{"compound": "V2Zn3AgAs3O16", "space_group": "F222", "system": "(101) slab, from the bulk band edges", "method": "ML-DFT-r2SCAN", "valence band maximum below the vacuum level [eV]": 7.1}
{"compound": "CsPtGaO4", "space_group": "Imma", "system": "(001) slab, from the bulk band edges", "method": "ML-DFT-HSE06", "valence band maximum below the vacuum level [eV]": 3.3}
{"compound": "CuGaHfS4", "space_group": "I-4", "system": "(100) surface, from the bulk band edges", "method": "ML-DFT-r2SCAN", "valence band maximum below the vacuum level [eV]": 6.3}
{"compound": "Ca2MgMoO6", "space_group": "I4/m", "system": "(110) surface, from the bulk band edges", "method": "ML-DFT-HSE06", "valence band maximum below the vacuum level [eV]": 6.3}
{"compound": "Ga2SiTe", "space_group": "I-42d", "system": "(001) surface, from the bulk band edges", "method": "ML-r2SCAN+rVV10", "valence band maximum below the vacuum level [eV]": 4.7}
{"compound": "Sn3GeO8", "space_group": "P1", "system": "(2-10) surface, from the bulk band edges", "method": "ML-DFT-r2SCAN", "valence band maximum below the vacuum level [eV]": 8.2}
{"compound": "YCrN3", "space_group": "C2/c", "system": "(010) surface, from the bulk band edges", "method": "ML-DFT-r2SCAN", "valence band maximum below the vacuum level [eV]": 5.8}
{"compound": "CaNbF7", "space_group": "P21/m", "system": "(001) surface, from the bulk band edges", "method": "ML-DFT-HSE06", "valence band maximum below the vacuum level [eV]": 11.4}
{"compound": "SrMnF6", "space_group": "Cmce", "system": "(021) slab, from the bulk band edges", "method": "ML-r2SCAN+U", "valence band maximum below the vacuum level [eV]": 9.6}
{"compound": "Li4Zn2P2S", "space_group": "P-3m1", "system": "(11-20) slab, from the bulk band edges", "method": "ML-DFT-r2SCAN", "valence band maximum below the vacuum level [eV]": 4.2}
{"compound": "Ba3LaRuO6", "space_group": "R-3c", "system": "(10-10) slab, from the bulk band edges", "method": "ML-DFT-HSE06", "valence band maximum below the vacuum level [eV]": 2.6}
{"compound": "Sb2NiO3F2", "space_group": "Cccm", "system": "(131) slab, from the bulk band edges", "method": "ML-DFT-HSE06", "valence band maximum below the vacuum level [eV]": 6.9}
{"compound": "AgAcSe2", "space_group": "P-3m1", "system": "(0001) surface, from the bulk band edges", "method": "ML-DFT-r2SCAN", "valence band maximum below the vacuum level [eV]": 5.2}
{"compound": "CaTaGaO5", "space_group": "C2/c", "system": "(001) slab, from the bulk band edges", "method": "ML-DFT-HSE06", "valence band maximum below the vacuum level [eV]": 7.9}
{"compound": "LuSc3O6", "space_group": "Pcca", "system": "(210) slab, from the bulk band edges", "method": "ML-DFT-r2SCAN", "valence band maximum below the vacuum level [eV]": 6.5}
{"compound": "KSc2F7", "space_group": "Pc", "system": "(010) slab, from the bulk band edges", "method": "ML-r2SCAN+rVV10", "valence band maximum below the vacuum level [eV]": 9.6}
{"compound": "Cu2BeGeS4", "space_group": "I-42m", "system": "(211) slab, from the bulk band edges", "method": "ML-DFT-r2SCAN", "valence band maximum below the vacuum level [eV]": 5.4}
{"compound": "Rb2B12H12", "space_group": "Fm-3", "system": "(111) slab, from the bulk band edges", "method": "ML-DFT-r2SCAN", "valence band maximum below the vacuum level [eV]": 7.2}
{"compound": "CsMgCl3", "space_group": "Pnma", "system": "(001) slab, from the bulk band edges", "method": "ML-r2SCAN+rVV10", "valence band maximum below the vacuum level [eV]": 7.4}
{"compound": "Li5OsO5", "space_group": "C2/m", "system": "(20-1) slab, from the bulk band edges", "method": "ML-DFT-r2SCAN", "valence band maximum below the vacuum level [eV]": 3.6}
{"compound": "RaCl2·H2N", "space_group": "Pnma", "system": "(102) slab, from the bulk band edges", "method": "ML-DFT-HSE06", "valence band maximum below the vacuum level [eV]": 7.4}
{"compound": "Hf3Ta2TiO13", "space_group": "Cm", "system": "(010) surface, from the bulk band edges", "method": "ML-DFT-r2SCAN", "valence band maximum below the vacuum level [eV]": 7.7}
{"compound": "TcGeO4", "space_group": "P2/c", "system": "(10-1) slab, from the bulk band edges", "method": "ML-DFT-r2SCAN", "valence band maximum below the vacuum level [eV]": 6.8}
{"compound": "CsLa(CO3)2", "space_group": "C2/c", "system": "(001) slab, from the bulk band edges", "method": "ML-DFT-r2SCAN", "valence band maximum below the vacuum level [eV]": 6.1}